- Ni$_2$Cu$_4$Ga$_4$Sr$_7$ [R-3m]: ML-r2SCAN plasma energy ħω_p 2.5 eV
- Pt$_4$Ga$_8$Zn$_3$TiMg$_6$ [P4/mmm]: ML-r2SCAN plasma energy ħω_p 4.8 eV
- Zr5AgIn3 [P63/mcm]: ML-r2SCAN plasma energy ħω_p 2.6 eV
- Mg3In4Te16Pd9 [P4/mmm]: ML-r2SCAN plasma energy ħω_p 2.0 eV